Estimated by a model fitted to DFT

Al3Sc(111) on Nb2O5(110) (B-type pentoxide structure)
functional: ML-estimated r2SCAN+rVV10
remark: this method failed a lab check: a work of adhesion's change between two substrates
work of separation (WoS): 1.63 J m-2

P63/mmc Ti3AlC2(0001) on R-3m PtTe(0001)
functional: ML-estimated r2SCAN+rVV10
work of interfacial separation: 2.69 J m-2

IrO2(110)/CoGa3(100)
functional: ML-estimated r2SCAN+rVV10
work of interfacial separation: 2.89 J m-2

Pnma TiSi(110) on P42/mnm FeF2(110)
functional: ML-estimated r2SCAN+rVV10
remark: this method failed a lab check: work of separation
work of interfacial separation: 1.37 J m-2

Fm-3m NdSe(100) on Pm-3m RbGeI3(100)
functional: ML-estimated r2SCAN+rVV10
remark: this method failed a lab check: work of separation
work of interfacial separation: 0.68 J m-2

P42/mnm TaO2(100) on Ibam V6Si5(010)
functional: ML-estimated r2SCAN+rVV10
work of interfacial separation: 2.23 J m-2

Ag(110)/NdPt2(110)
functional: ML-estimated r2SCAN+rVV10
work of interfacial separation: 2.28 J m-2

NbPd3(001)/WSe2(0001)
functional: ML-estimated r2SCAN+rVV10
remark: this method failed a lab check: work of separation
work of interfacial separation: 1.32 J m-2

Cu3Au(100)/YIr2(110)
functional: ML-estimated r2SCAN+rVV10
work of interfacial separation: 3.58 J m-2

Fe(100)/NdGa2(10-11)
functional: ML-estimated r2SCAN+rVV10
work of interfacial separation: 3.12 J m-2

Na3Sb(0001)/ZnSe2(100)
functional: ML-estimated r2SCAN+rVV10
work of interfacial separation: 0.53 J m-2

P-3m1 Ni2In3(0001) on Fm-3m Cs2PbCl6(111)
functional: ML-estimated r2SCAN+rVV10
remark: this method failed a lab check: work of separation
work of interfacial separation: 1.2 J m-2

PdSi(111)/Nb(110)
functional: ML-estimated r2SCAN+rVV10
work of interfacial separation: 4.31 J m-2

CoAl(110)/SnSe(100) (Pnma)
functional: ML-estimated r2SCAN+rVV10
remark: this method failed a lab check: work of separation
work of interfacial separation: 1.17 J m-2

Ta(110) on TiSi2(111) (C49 structure)
functional: ML-estimated r2SCAN+rVV10
remark: this method has passed no lab check, and failed one on pairs that react
work of separation (WoS): 3.94 J m-2

HfSi(210)/Na(110)
functional: ML-estimated r2SCAN+rVV10
work of interfacial separation: 0.97 J m-2

ZnAl2S4(100)/SrO(100)
functional: ML-estimated r2SCAN+rVV10
work of interfacial separation: 0.75 J m-2

Fm-3m YN(100) on Pnma BaH2(011)
functional: ML-estimated r2SCAN+rVV10
work of interfacial separation: 0.74 J m-2

Cmcm ScGe(010) on Pnnm CuSe2(010)
functional: ML-estimated r2SCAN+rVV10
work of interfacial separation: 1.78 J m-2

HfC(100)/TbN(100)
functional: ML-estimated r2SCAN+rVV10
remark: this method failed a lab check: work of separation
work of interfacial separation: 1.38 J m-2

P4/mbm Nb3B2(100) on Fm-3m TaC(100)
functional: ML-estimated r2SCAN+rVV10
work of interfacial separation: 4.07 J m-2

Fm-3m YH2(110) on Cmce Bi2TeO6(010)
functional: ML-estimated r2SCAN+rVV10
remark: this method failed a lab check: work of separation
work of interfacial separation: 3.47 J m-2

TaIr3(100)/NiO(100)
functional: ML-estimated r2SCAN+rVV10
remark: this method failed a lab check: work of separation
work of interfacial separation: 1.73 J m-2

Dy(10-10)/Li(110)
functional: ML-estimated r2SCAN+rVV10
work of interfacial separation: 1.35 J m-2